# Machine-learning estimates (not calculations)

an ML model of a dielectric-dependent hybrid + SOC predicts that β-In0.5Ga1.5O3/β-Ga2O3 on β-Al1.25In0.5Ga0.25O3(−201) (remark: this method failed a lab check) has a valence band offset (first layer relative to the second layer) of 0.3 eV. ML-DFT (r2SCAN) gives Cs4NaGeO3(NH)(NH2) (P-1) a formation energy of -1.0 eV atom⁻¹.